Neural-network predictions for known or invented materials (not simulated directly).

Crystal & Theory & Remark & Work of separation W$_{sep}$ [J m⁻²] \\
\hline
Zr$_5$Si$_3$ (10-10) on top of Ca$_4$As$_2$O (001) & ML-r2SCAN+rVV10 & this method failed a lab check & 1.6 \\
silica (001) [P4$_1$2$_1$2] on top of Ba$_2$ZnO$_3$ (001), lattice match 3 & ML-r2SCAN+rVV10 & this method failed a lab check & 2.4 \\